Machine-learning estimates for possibly hypothetical materials (not calculations)

Task: estimate the ML-r²SCAN result for Hg2W3O8 (P63mc).
Answer: compression modulus 97 GPa

Q: What does ML-r²SCAN give for Pt2SnO6 (P3)?
A: The compression modulus is 136 GPa.